Surrogate-model predictions

Task: estimate the surrogate r²SCAN result for vacancy-assisted diffusion of substitutional Cl on N sites in wurtzite gallium mononitride (1+ charge state).
Answer: migration barrier 4.32 eV

Task: estimate the estimated r²SCAN result for Mg migration by the interstitial mechanism in SnO (P4/nmm) (tetragonal, charge +2).
Answer: migration barrier 0.69 eV

Q: What does ML-estimated HSE give for In migration by the interstitial mechanism in ZrO2 (P42/nmc) (tetragonal, charge +3)?
A: The migration barrier is 2.05 eV.

Q: What does ML-predicted HSE give for Si migration by the vacancy mechanism in ZnSe (F-43m) (zinc-blende, on Zn's site, paired with a vacancy of Zn, charge 0)?
A: The migration barrier is 2.08 eV.

Q: What does surrogate r²SCAN give for interstitial As (As_i) diffusion in garnet Y3Al5O12 (3+ charge state)?
A: The migration barrier is 1.23 eV.

Task: estimate the surrogate r²SCAN result for vacancy-assisted diffusion of substitutional Be on Ni sites in fcc nickel.
Answer: migration barrier 1.09 eV

Task: estimate the ML-estimated r²SCAN result for interstitial Bi (Bi_i) diffusion in zinc-blende gallium monoarsenide (3+ charge state).
Answer: migration barrier 1.46 eV

Task: estimate the ML-r²SCAN result for interstitial P (P_i) diffusion in θ-aluminum(III) oxide (1+ charge state).
Answer: migration barrier 0.74 eV

Q: What does estimated r²SCAN give for interstitial Au (Au_i) diffusion in zinc-blende gallium monophosphide (1- charge state)?
A: The migration barrier is 0.72 eV.

Task: estimate the surrogate HSE result for vacancy-assisted diffusion of substitutional C on O sites in rock-salt magnesium monoxide (2+ charge state).
Answer: migration barrier 3.06 eV

Q: What does ML-predicted HSE give for Zr migration by the interstitial mechanism in C (Fd-3m) (diamond-cubic, charge +1)?
A: The migration barrier is 2.43 eV.

Task: estimate the estimated r²SCAN result for vacancy-assisted diffusion of substitutional Lu on Ga sites in zinc-blende gallium(III) antimonide (3- charge state).
Answer: migration barrier 2.06 eV

Q: What does ML-predicted r²SCAN give for Sb migration by the interstitial mechanism in GeO2 (P3121) (α-quartz, charge +1)?
A: The migration barrier is 0.89 eV.

Q: What does estimated r²SCAN give for P migration by the vacancy mechanism in TaN (P-6m2) (WC-type, on Ta's site, paired with a vacancy of Ta)?
A: The migration barrier is 3.75 eV.

Q: What does ML-r²SCAN give for C migration by the interstitial mechanism in Si2N2O (Cmc21) (orthorhombic, charge -2)?
A: The migration barrier is 1.97 eV.

Task: estimate the ML-HSE result for interstitial Si (Si_i) diffusion in diamond-cubic germanium (1+ charge state).
Answer: migration barrier 0.89 eV

Q: What does ML-estimated r²SCAN give for interstitial B (B_i) diffusion in polar orthorhombic hafnium(IV) oxide (1+ charge state)?
A: The migration barrier is 1.21 eV.

Task: estimate the ML-r²SCAN result for Ba migration by the interstitial mechanism in InGaZnO4 (P2/m) (ordered crystalline, charge +2).
Answer: migration barrier 1.4 eV

Task: estimate the estimated r²SCAN result for vacancy-assisted diffusion of substitutional Fe on Si sites in diamond-cubic elemental silicon (2- charge state).
Answer: migration barrier 1.51 eV

Task: estimate the ML-r²SCAN result for Re migration by the vacancy mechanism in SiC (P63mc) (4H, on C's site, paired with a vacancy of C, charge 0).
Answer: migration barrier 4.34 eV

Task: estimate the ML-estimated r²SCAN result for S migration by the interstitial mechanism in BeO (P63mc) (wurtzite, charge 0).
Answer: migration barrier 1.51 eV

Task: estimate the surrogate r²SCAN result for interstitial Hf (Hf_i) diffusion in cuprite red copper oxide (4+ charge state).
Answer: migration barrier 1.07 eV

Task: estimate the estimated HSE result for interstitial Br (Br_i) diffusion in α-quartz silicon(IV) oxide (1+ charge state).
Answer: migration barrier 0.44 eV

Task: estimate the estimated r²SCAN result for vacancy-assisted diffusion of substitutional Si on As sites in zinc-blende aluminium arsenide (neutral charge state).
Answer: migration barrier 2.58 eV

Q: What does ML-predicted r²SCAN give for N migration by the vacancy mechanism in Cu (Fm-3m) (fcc, on Cu's site, paired with a vacancy of Cu)?
A: The migration barrier is 0.99 eV.

Q: What does surrogate r²SCAN give for interstitial Bi (Bi_i) diffusion in zinc-blende boron monoarsenide (neutral charge state)?
A: The migration barrier is 1.88 eV.

Task: estimate the ML-predicted r²SCAN result for vacancy-assisted diffusion of substitutional Be on Sc sites in bixbyite scandium sesquioxide (4- charge state).
Answer: migration barrier 1.95 eV

Q: What does ML-estimated HSE give for S migration by the interstitial mechanism in ZnTe (F-43m) (zinc-blende, charge -2)?
A: The migration barrier is 1.23 eV.

Task: estimate the estimated r²SCAN result for vacancy-assisted diffusion of substitutional As on Ti sites in rock-salt titanium(IV) carbide.
Answer: migration barrier 4.77 eV

Task: estimate the ML-predicted HSE result for interstitial Ge (Ge_i) diffusion in zircon-type ZrSiO4 (4+ charge state).
Answer: migration barrier 1.09 eV

Task: estimate the surrogate HSE result for interstitial P (P_i) diffusion in bixbyite yttrium sesquioxide (1- charge state).
Answer: migration barrier 1.5 eV

Q: What does ML-predicted r²SCAN give for vacancy-assisted diffusion of substitutional O on Co sites in fluorite-type cobalt disilicide?
A: The migration barrier is 3.63 eV.